Estimates, from a fitted model

For each compound: ML-estimated volume modulus [GPa]; ML-estimated Debye temperature [kelvin]; ML-estimated T_m [K]; ML-estimated elastic modulus [gigapascals]
Dy2MgSn2 is 64, 265, 1719, 100
ScMn0.8Ag0.2B4 (Pbam) is 200, 884, 2270, 400
SbPt2Ge2 (I4/mmm) is 140, 244, 1179, 130
CaMg3 is 32, 374, 935, 50
SnScO3 is 120, 411, 1738, 130
ZnAg3Cl5 is 27, 137, 607, 17
Ca2.97Ni0.03Co2O6 (R-3c) is 150, 416, 1724, 150
Sc2MnSi2Rh5 is 190, 380, 1858, 230
DyFe4As12 is 120, 414, 1370, 200
NiSb2Se4 is 36, 179, 897, 39
Ga0.6In0.4Sb is 53, 236, 838, 68
Hg2Mo3N (P4132) is 200, 276, 1336, 200
SbPO is 24, 253, 835, 45
K2NiV2O7 is 45, 348, 1274, 55
Er3Fe5O12 is 160, 503, 1893, 190
Ge0.69Sn0.31O2 is 210, 628, 1643, 290